Properties predicted by machine learning for known or invented materials

Q: What does ML-r²SCAN+D3 give for a-S-Ga-Si (22 at.% Ga and 21 at.% Si, balance S) (remark: a learned potential made the glass)?
A: The ΔEf is -0.56 eV/atom.

Q: What does ML-r²SCAN+rVV10 give for Ca(NH3)2(C2N3)2 in P2_1/c?
A: The incompressibility is 30.3 GPa.